Rough figures, taken from calculations and perturbed at random

approximate HSE06 run on ZB GaAs, As-Te pair (As_Ga–Te_As) finished: pairing energy ((As_Ga–Te_As)^{×} formed from As_Ga^{×} + Te_As^{•} + e⁻, positive = bound) = 0.79 eV
approximate HSE06 run on monoclinic HfO2, Sr-Ta pair (Sr_Hf–Ta_Hf) (remark: the host may rearrange around Sr_Hf–Ta_Hf(+2); the host may rearrange around Sr_Hf(+1)) finished: pairing energy ((Sr_Hf–Ta_Hf)^{••} formed from Sr_Hf^{•} + Ta_Hf^{•}, positive = bound) = -0.62 eV
approximate HSE06 run on Si-I, Ge-Cu pair (Ge_Si–Cu_i) finished: pairing energy ((Ge_Si–Cu_i)^{•} formed from Ge_Si^{×} + Cu_i^{•}, positive = bound) = 0.07 eV
approximate HSE06 run on wurtzite AlN (space group P63mc), Si on Al's site next to Y on Al's site finished: pairing energy ((Si_Al–Y_Al)′ formed from Si_Al′ + Y_Al^{×}, positive = bound) = 0.84 eV
approximate HSE06 run on 4H-SiC, Al-B pair (Al_Si–B_C) finished: pairing energy ((Al_Si–B_C)′′ formed from Al_Si′ + B_C′, positive = bound) = -1.67 eV
approximate HSE06 run on monoclinic ZrO2 (space group P21/c, #14), Al-Ge pair (Al_Zr–Ge_Zr) (remark: the host may rearrange around Al_Zr–Ge_Zr(+2); the host may rearrange around Al_Zr(+1)) finished: pairing energy ((Al_Zr–Ge_Zr)^{••} formed from Al_Zr^{•} + Ge_Zr^{•}, positive = bound) = 0.29 eV